ML-r²SCAN predicts that amorphous Zr$_{0.64}$Ta$_{0.25}$Ba$_{0.11}$O$_{2.02}$ (remark: a learned potential made the glass) has a static dielectric constant of 20.9.
ML-r²SCAN+rVV10 with HSE06 band edges gives a film of Cu$_2$SiSe$_3$ (010) (Cc) on GeO$_2$ (01$\bar{1}$1) (P3$_2$21) a valence offset (film less substrate) of 3.62 eV.